crystal  method  remark  electron barrier [eV]
RhIn contact to ZnO(000-1)  ML-r²SCAN with HSE06 band edges  this method failed a lab check  0.4
WNi$_{4}$ contact to ZnO(000-1)  ML-r²SCAN with HSE06 band edges  this method failed a lab check  0.1